Surrogate-model predictions

hexagonal La2O3, F–C complex (F_{O}–C_{O})
functional: ML-DFT-HSE06
binding energy of the complex (energy released on pairing) for (C_{O}–F_{O})^{•••••} formed from C_{O}^{••••} + F_{O}^{•}: -0.46 eV

m-HfO2, vacancy–La complex (V_{Hf}–La_{Hf})
functional: estimated DFT-HSE06
binding energy of the complex (energy released on pairing) for EF = Ev + Eg/2: -0.21 eV

quartz-type GeO2, Cu–Si complex (Cu_{i}–Si_{Ge})
functional: ML-estimated DFT-HSE06
binding energy of the complex (energy released on pairing) for (Si_{Ge}–Cu_{i})^{•} formed from Si_{Ge}^{×} + Cu_{i}^{•}: 0.03 eV

α-GaN, Na–F complex (Na_{i}–F_{N})
functional: ML-predicted DFT-HSE06
binding energy of the complex (energy released on pairing) for (F_{N}–Na_{i})^{•••} formed from F_{N}^{••} + Na_{i}^{•}: -1 eV

zincblende InP in F-43m, Cr–Zn complex (Cr_{i}–Zn_{In})
functional: ML-predicted DFT-HSE06
binding energy of the complex (energy released on pairing) for neutral pair from neutral constituents: 1.68 eV

beta-Si3N4, H–S complex (H_{i}–S_{N})
functional: surrogate DFT-HSE06
binding energy of the complex (energy released on pairing) for p-type limit, EF = Ev: -0.6 eV

monoclinic ZrO2 in P2_1/c, Fe–Ca complex (Fe_{i}–Ca_{Zr})
functional: ML-predicted DFT-HSE06
binding energy of the complex (energy released on pairing) for neutral pair from neutral constituents: 4.77 eV

wurtzite ZnO in P6_3mc, K–Cl complex (K_{i}–Cl_{O})
functional: surrogate DFT-HSE06
binding energy of the complex (energy released on pairing) for EF = Ev + Eg/2: -0.46 eV